# Neural-network predictions for real and hypothetical materials (not calculations)

ML-r²SCAN run on amorphous Co40Ni24Ta22B14 (at.%) (remark: a learned potential made the glass) finished: formation energy E_f = -0.06 eV/atom
ML-r2SCAN+rVV10 run on amorphous (MgO)0.824(Al2O3)0.176 (remark: a learned potential made the glass) finished: formation energy E_f = -2.99 eV/atom
ML-r2SCAN+rVV10 run on amorphous Te55Bi39Ge6 oxide (remark: a learned potential made the glass) finished: formation energy E_f = -1.25 eV/atom
ML-r2SCAN+rVV10 run on amorphous (ZnO)0.75(In2O3)0.087(WO3)0.163 (remark: a learned potential made the glass) finished: formation energy E_f = -1.77 eV/atom
ML-r²SCAN run on amorphous Te72B13Si15 (remark: a learned potential made the glass) finished: formation energy E_f = 0.02 eV/atom
ML-r²SCAN run on amorphous Co89Ge5B6 (at.%) (remark: a learned potential made the glass) finished: formation energy E_f = 0.09 eV/atom
ML-r2SCAN+rVV10 run on amorphous (In2O3)0.802(MgO)0.198 (remark: a learned potential made the glass) finished: formation energy E_f = -1.87 eV/atom
ML-r2SCAN+rVV10 run on amorphous Si36C19H17N28 at 3.365 g/cm³ (remark: a learned potential made the glass) finished: formation energy E_f = -0.40 eV/atom